Estimates for ideal, clean interfaces

| compound | method | remark | work of separation [J m⁻²] |
|---|---|---|---|
| cubic AcH2(111) grown on tetragonal TbVO4(100) | ML-estimated r2SCAN+rVV10 | this method failed a lab check: work of separation | 1.46 |
| I4/mcm Co2B(110) on Fddd RuAl2(111) | ML-estimated r2SCAN+rVV10 | this method failed a lab check: work of separation | 4.11 |
| cubic YAg(110) grown on orthorhombic KAuO2(010) | ML-estimated r2SCAN+rVV10 | this method failed a lab check: work of separation | 0.65 |
| Pm-3m VIr3(111) on Pnma Sr2Ge(010) | ML-estimated r2SCAN+rVV10 | this method failed a lab check: work of separation | 2.68 |
| Pm-3m VTc(100) on P63/mmc Lu(10-10) | ML-estimated r2SCAN+rVV10 | - | 4.47 |
| BaO-ended BaTiO3(001)/TiAl(101) interface | ML-estimated r2SCAN+rVV10 | this method failed a lab check: a work of adhesion's change between two substrates | 0.63 |
| Pm-3m YPd3(100) on Pm-3m MgAg(100) | ML-estimated r2SCAN+rVV10 | - | 3.14 |
| hexagonal Dy(0001) grown on tetragonal Mo5Ge3(110) | ML-estimated r2SCAN+rVV10 | - | 3.45 |
| ThO2(111)/Pd(001) interface | ML-estimated r2SCAN+rVV10 | this method failed a lab check: a work of adhesion's change between two substrates | 1.37 |
| cubic Ir2P(110) grown on hexagonal SrAgP(10-10) | ML-estimated r2SCAN+rVV10 | this method failed a lab check: work of separation | 1.77 |
| cubic LaPd3(100) grown on hexagonal MoSe2(0001) | ML-estimated r2SCAN+rVV10 | this method failed a lab check: work of separation | 1.06 |
| cubic Bi2Ru2O7(111) grown on rhombohedral RbLuSe2(0001) | ML-estimated r2SCAN+rVV10 | this method failed a lab check: work of separation | 0.46 |